Surrogate-model predictions

formula, theory, remark, result
hexagonal scandium diboride (11-20)/B2 NdCd(100), estimated r2SCAN+rVV10, -, work per unit area to separate the interface into two free surfaces 3 J/m²
cubic titanium carbide (100)/NaCl-type gadolinium antimonide (100), estimated r2SCAN+rVV10, -, work per unit area to separate the interface into two free surfaces 1.97 J/m²
stannite-type Cu2CdGeTe4(110)/rhombohedral perovskite cesium germanium iodide (11-20), estimated r2SCAN+rVV10, -, work per unit area to separate the interface into two free surfaces 0.3 J/m²
P42/nmc ZrO2(101) on I41/a SrMoO4(101), estimated r2SCAN+rVV10, -, work per unit area to separate the interface into two free surfaces 0.82 J/m²
hexagonal InGaO3(0001)/orthorhombic Ca3SiO(110), estimated r2SCAN+rVV10, -, work per unit area to separate the interface into two free surfaces 2 J/m²
nickel monoaluminide (110) in contact with Zr-terminated orthorhombic perovskite-structured strontium zirconate (010), estimated r2SCAN+rVV10, this method failed a lab check: a work of adhesion's change between two substrates, reversible work per unit area to separate the interface into two free surfaces 1.29 J/m²
rhombohedral molybdenum disulfide (0001)/hexagonal InGaO3(0001), estimated r2SCAN+rVV10, -, work per unit area to separate the interface into two free surfaces 0.29 J/m²
body-centered cubic molybdenum(111)/trigonal dititanium oxide (0001), estimated r2SCAN+rVV10, -, work per unit area to separate the interface into two free surfaces 4.94 J/m²
orthorhombic Pd2B(010)/full-Heusler Co2FeAl(110), estimated r2SCAN+rVV10, -, work per unit area to separate the interface into two free surfaces 3.43 J/m²
cubic Co2MnSi(110)/tetragonal tin dioxide (100), estimated r2SCAN+rVV10, this method failed a lab check: work of separation, work per unit area to separate the interface into two free surfaces 2.03 J/m²
tetragonal CoPt(101)/cubic RbHgF3(100), estimated r2SCAN+rVV10, this method failed a lab check: work of separation, work per unit area to separate the interface into two free surfaces 1.58 J/m²
CuPd(110) in contact with Ti-terminated 211 MAX-structured Ti2AlC(0001), estimated r2SCAN+rVV10, "this method has passed no lab check, and failed one on pairs that react", reversible work per unit area to separate the interface into two free surfaces 4.83 J/m²
cubic yttrium dihydride (111)/orthorhombic lead bromide (001), estimated r2SCAN+rVV10, this method failed a lab check: work of separation, work per unit area to separate the interface into two free surfaces 0.8 J/m²
hexagonal titanium diboride (0001)/pyrite-type palladium diantimonide (111), estimated r2SCAN+rVV10, -, work per unit area to separate the interface into two free surfaces 3.52 J/m²
scandium(0001) in contact with rock salt-structured vanadium carbide (001), estimated r2SCAN+rVV10, "this method has passed no lab check, and failed one on pairs that react", reversible work per unit area to separate the interface into two free surfaces 3.58 J/m²
tetragonal chromium dioxide (110)/cubic strontium sulfide (100), estimated r2SCAN+rVV10, this method failed a lab check: work of separation, work per unit area to separate the interface into two free surfaces 1.03 J/m²
trigonal discandium carbide (10-10)/cementite-type Cr3C(010), estimated r2SCAN+rVV10, -, work per unit area to separate the interface into two free surfaces 3.66 J/m²
orthorhombic Ru5Si3(010)/inverse perovskite Ti3AlN(100), estimated r2SCAN+rVV10, -, work per unit area to separate the interface into two free surfaces 3.83 J/m²
L12 trinickel silicide (110)/D03 triiron silicide (110), estimated r2SCAN+rVV10, -, work per unit area to separate the interface into two free surfaces 4.6 J/m²
Fm-3m SrTe(100) on I4/mmm Sr4As2O(001), estimated r2SCAN+rVV10, -, work per unit area to separate the interface into two free surfaces 0.95 J/m²
hexagonal tungsten carbide (10-11)/orthorhombic cobalt digermanide (110), estimated r2SCAN+rVV10, -, work per unit area to separate the interface into two free surfaces 3.83 J/m²
CuAu-type NbIr(110)/B3 beryllium telluride (100), estimated r2SCAN+rVV10, this method failed a lab check: work of separation, work per unit area to separate the interface into two free surfaces 2.52 J/m²
cubic tantalum carbide (100)/hexagonal Nb2AlC(0001), estimated r2SCAN+rVV10, -, work per unit area to separate the interface into two free surfaces 4.05 J/m²
cubic SrTl(110)/hexagonal niobium disilicide (10-10), estimated r2SCAN+rVV10, -, work per unit area to separate the interface into two free surfaces 1.86 J/m²
CsCl-type ErMg(100)/hexagonal ruthenium(10-10), estimated r2SCAN+rVV10, -, work per unit area to separate the interface into two free surfaces 4.1 J/m²
P3221 SiO2(10-11) on R-3m NaHF2(01-12), estimated r2SCAN+rVV10, -, work per unit area to separate the interface into two free surfaces 1.72 J/m²
orthorhombic Ir2Si(001)/antifluorite dirhodium phosphide (111), estimated r2SCAN+rVV10, -, work per unit area to separate the interface into two free surfaces 2.98 J/m²
high-temperature barium germanate (001)/tetragonal manganese dioxide (100), estimated r2SCAN+rVV10, -, work per unit area to separate the interface into two free surfaces 1.09 J/m²
rock-salt niobium nitride (100)/tetragonal yttrium disilicide (103), estimated r2SCAN+rVV10, -, work per unit area to separate the interface into two free surfaces 1.29 J/m²
orthorhombic tungsten diphosphide (010)/hexagonal niobium disilicide (0001), estimated r2SCAN+rVV10, -, work per unit area to separate the interface into two free surfaces 2.06 J/m²
cubic scandium trialuminide (100)/trigonal discandium carbide (0001), estimated r2SCAN+rVV10, -, work per unit area to separate the interface into two free surfaces 3.02 J/m²
hexagonal Ta2GaC(0001)/tetragonal Th2N2Te(103), estimated r2SCAN+rVV10, this method failed a lab check: work of separation, work per unit area to separate the interface into two free surfaces 2.35 J/m²